Compound & Method & Remark & per-atom formation energy [eV/atom] \\
\hline
amorphous Zr$_{19.3}$Ti$_{7.9}$Al$_{7.3}$O$_{65.5}$ & ML-r2SCAN+rVV10 & a learned potential made the glass & -3.50 \\
amorphous CoTaHf (atomic ratio Co:Ta:Hf = 85:9:6) & ML-r²SCAN & a learned potential made the glass & 0.04 \\
amorphous GaBCN (atomic ratio Ga:B:C:N = 51:19:24:6, 2.071 g/cm3) & ML-r2SCAN+rVV10 & a learned potential made the glass & 0.21 \\
amorphous FeNiPb (atomic ratio Fe:Ni:Pb = 78:17:5) & ML-r²SCAN & a learned potential made the glass & 0.13 \\